Surrogate-model predictions

{"compound": "cubic barium telluride (100) with a cubic potassium hexachloropalladate(IV) (111) overlayer", "method": "ML-r²SCAN+rVV10", "work of separation [J m-2]": 0.43}
{"compound": "F-43m GaSb(100) on I-42m Cu2ZnSiTe4(001)", "method": "ML-r²SCAN+rVV10", "work of separation [J m-2]": 1.34}
{"compound": "P6/mmm SrPd5(0001) on P63/mmc K3Sb(0001)", "method": "ML-r²SCAN+rVV10", "remark": "this method failed a lab check: work of separation", "work of separation [J m-2]": 1.35}
{"compound": "tetragonal iron platinum (101) with a cubic LuPd (110) overlayer", "method": "ML-r²SCAN+rVV10", "work of separation [J m-2]": 3.46}
{"compound": "tetragonal Nb₄O₅ (201) with a full-Heusler Co₂MnAl (111) overlayer", "method": "ML-r²SCAN+rVV10", "work of separation [J m-2]": 2.99}
{"compound": "Im-3m Ra(110) on R-3m CuCrO2(11-20)", "method": "ML-r²SCAN+rVV10", "remark": "this method failed a lab check: work of separation", "work of separation [J m-2]": 1.85}
{"compound": "Fm-3m Ag(111) on P63/mmc MoSe2(0001)", "method": "ML-r²SCAN+rVV10", "remark": "this method failed a lab check: work of separation", "work of separation [J m-2]": 0.78}
{"compound": "orthorhombic Bi₂GeO₅ (110) with a tetragonal Cr₅B₃ (001) overlayer", "method": "ML-r²SCAN+rVV10", "remark": "this method failed a lab check: work of separation", "work of separation [J m-2]": 2.82}
{"compound": "cubic vanadium dihydride (110) with a NaCl-type indium monotelluride (111) overlayer", "method": "ML-r²SCAN+rVV10", "work of separation [J m-2]": 1.08}
{"compound": "P42/mnm MoO2(100) on Fm-3m Co2MnAl(100)", "method": "ML-r²SCAN+rVV10", "work of separation [J m-2]": 2.76}
{"compound": "C2/c BiO2(100) on Fd-3m ZnAl2O4(111)", "method": "ML-r²SCAN+rVV10", "work of separation [J m-2]": 2.58}
{"compound": "Ce(001) on CoSi2(111) (fluorite structure)", "method": "ML-r²SCAN+rVV10", "remark": "this method has passed no lab check, and failed one on pairs that react", "work of separation [J m-2]": 3.7}
{"compound": "hexagonal zirconium (0001) with a cubic PmPo (100) overlayer", "method": "ML-r²SCAN+rVV10", "work of separation [J m-2]": 2.04}
{"compound": "rhombohedral gallium oxide (0001) with a CaF2-type nickel disilicide (111) overlayer", "method": "ML-r²SCAN+rVV10", "remark": "this method failed a lab check: work of separation", "work of separation [J m-2]": 1.24}
{"compound": "CrSi2-type tantalum digermanide (0001) with a pyrite-type palladium diarsenide (111) overlayer", "method": "ML-r²SCAN+rVV10", "work of separation [J m-2]": 2.53}
{"compound": "chalcopyrite silver gallium telluride (110) with a cubic cadmium selenide (110) overlayer", "method": "ML-r²SCAN+rVV10", "work of separation [J m-2]": 0.85}
{"compound": "tetragonal Nb₃Si (100) with a 3C-Ag (111) overlayer", "method": "ML-r²SCAN+rVV10", "work of separation [J m-2]": 2.43}
{"compound": "β-BeO₂H₂ (001) with a tetragonal germanium dioxide (100) overlayer", "method": "ML-r²SCAN+rVV10", "work of separation [J m-2]": 1.39}
{"compound": "CuAu (101)/silicon nitride (101̄0) (β-silicon nitride structure) interface", "method": "ML-r²SCAN+rVV10", "remark": "this method failed its lab check", "work of separation [J m-2]": 1.49}
{"compound": "zirconium (0001)/strontium molybdate (001) (scheelite type) interface", "method": "ML-r²SCAN+rVV10", "remark": "this method failed a lab check: a work of adhesion's change between two substrates", "work of separation [J m-2]": 2.2}
{"compound": "tetragonal lithium hydroxide (001) with a cubic lutetium titanate (100) overlayer", "method": "ML-r²SCAN+rVV10", "work of separation [J m-2]": 0.75}
{"compound": "orthorhombic silicon diselenide (100) with a hexagonal dihafnium sulfide (0001) overlayer", "method": "ML-r²SCAN+rVV10", "remark": "this method failed a lab check: work of separation", "work of separation [J m-2]": 2.67}
{"compound": "orthorhombic SrCaGe (001) with a hexagonal zirconium (0001) overlayer", "method": "ML-r²SCAN+rVV10", "remark": "this method failed a lab check: work of separation", "work of separation [J m-2]": 1.71}
{"compound": "strontium (111)/palladium monosilicide (111) (MnP type) interface", "method": "ML-r²SCAN+rVV10", "remark": "this method has passed no lab check, and failed one on pairs that react", "work of separation [J m-2]": 2.08}